ML estimates for possibly hypothetical materials (not first-principles results):

crystal; symmetry; case; functional; frequency below which heat is carried (50%) [cm-1]
NaCa2IO6; Fm-3m, cubic; temp. 300 K; ML-r2SCAN meta-GGA; 77
AgBiS2 (silver bismuth sulfide); R-3m, rhombohedral; temp. 300 K; ML-r²SCAN+rVV10; 42
La4ZnFeS8 (lanthanum zinc iron sulfide); Cc, monoclinic; temp. 300 K; ML-r2SCAN meta-GGA; 32
Ca2Si5N8; Cc, monoclinic; temp. 300 K; ML-r2SCAN meta-GGA; 74